Estimated by a model fitted to DFT

According to ML-predicted HSE06, Cl on the O site next to substitutional Mo on the Zr sublattice in monoclinic ZrO2 has a complex binding energy for total charge -2 of 0.87 eV.
At the surrogate HSE06 level, the Sc_Al substitutional defect directly beside the Hf-on-Al substitution in θ-Al2O3 [C2/m] shows a binding energy with pair and constituents neutral of 0.33 eV.
At the ML-predicted HSE06 level, substitutional Al on the Hf sublattice paired with S in place of one O atom in HfZrO4 [Pc] (an ordered alloy) shows an energy lowering upon pairing, Al_Hf(+1) + S_O(+6) → Al_Hf–S_O(+7) of 3.68 eV.